# Machine-learning estimates for known or invented materials

Zr8SnSb5 (space group Cm) was studied in ML-r²SCAN+rVV10, where its bulk modulus equals 114 GPa. Within ML-r²SCAN, BaSr2Pt (space group #9) is found to have a bulk modulus of 17 GPa. Hf3InMo5N4 (space group #123) was studied in ML-r²SCAN, where its bulk modulus equals 244 GPa. BiF3 (space group #221) was studied in ML-r²SCAN, where its bulk modulus equals 81 GPa. SrCrGa4SiAu (space group #123) was studied in ML-r²SCAN, where its bulk modulus equals 73 GPa. BaTbMn2O5 (space group #1) was studied in ML-r²SCAN+U+rVV10, where its bulk modulus equals 138 GPa. Within ML-r²SCAN+rVV10, BeAlGa (space group #216) is found to have a bulk modulus of 88 GPa. Within ML-r²SCAN+rVV10, HgMnCl4 (space group #166) is found to have a bulk modulus of 23 GPa. Within ML-r²SCAN+rVV10, Sr8Ca4Y3Ir3Pb3N2 (space group #123) is found to have a bulk modulus of 49 GPa. Sc2GeTe4 (space group #227) was studied in ML-r²SCAN+rVV10, where its bulk modulus equals 48 GPa. Rb2Ti30Mo6N39 (space group #162) was studied in ML-r²SCAN, where its bulk modulus equals 163 GPa. Within ML-r²SCAN, Ta3AlC (space group Cmcm) is found to have a bulk modulus of 225 GPa.